ML-r2SCAN predicts that the (0001) surface of Sn2Sb2Se5 (space group P-3m1) has an ionization potential of 5.32 eV.

ML-r2SCAN+rVV10 gives a (112)-oriented surface of barium copper scandium sulfide (BaCuScS₃) (space group I4mm, No. 107) an ionization potential of 4.48 eV.

ML-r2SCAN+rVV10 predicts that the (10-12) surface of Sr8PtTi7O24 (space group P-3m1) has an ionization potential of 5.67 eV.

ML-r2SCAN gives a (100)-oriented surface of Ca2 Ge1 Se4 (space group Pnma, No. 62) an ionization potential of 5.86 eV.

ML-r2SCAN+rVV10 gives the (10-10) surface of Ra3Ba3As2N2 (space group P63/mmc) an ionization potential of 2.68 eV.

ML-r2SCAN predicts that a (100)-oriented surface of Al1 Ge1 O3 (space group C2/m, No. 12) has an ionization potential of 6.95 eV.

ML-r2SCAN predicts that a (103)-oriented surface of ordered Sn₀.₇₅Si₀.₂₅ (space group I-42d, No. 122) has an ionization potential of 4.70 eV.

ML-r2SCAN predicts that a (001)-oriented surface of Al1 Br1 O3 Sr2 (space group P4/nmm, No. 129) has an ionization potential of 6.67 eV.

ML-r2SCAN+U+rVV10 gives a (101)-oriented surface of Ca14 H2 O39 Ti13 (space group Pm, No. 6) an ionization potential of 5.45 eV.

ML-r2SCAN predicts that a (011)-oriented surface of silicon diphosphate (SiP₂O₇) (space group P2₁2₁2₁, No. 19) has an ionization potential of 9.17 eV.

ML-r2SCAN gives the (001) surface of Mg2VO4 (space group Imma) an ionization potential of 4.69 eV.

ML-r2SCAN+rVV10 gives the (121) surface of Ba4SrBr10 (space group I4/m) an ionization potential of 6.84 eV.

ML-r2SCAN+U predicts that a (012)-oriented surface of gallium chromium oxide (Ga₅Cr₃O₁₂) (space group P2₁/m, No. 11) has an ionization potential of 5.83 eV.

ML-r2SCAN predicts that a (10-12)-oriented surface of strontium magnesium tantalate (Sr₃MgTa₂O₉) (space group P-3m1, No. 164) has an ionization potential of 5.94 eV.

ML-r2SCAN+rVV10 predicts that the (110) surface of (PO2)NbF6 (space group Cmmm) has an ionization potential of 9.79 eV.

ML-r2SCAN predicts that a (010)-oriented surface of ordered Hf₀.₅Ti₀.₅O₂ (space group Cmmm, No. 65) has an ionization potential of 7.54 eV.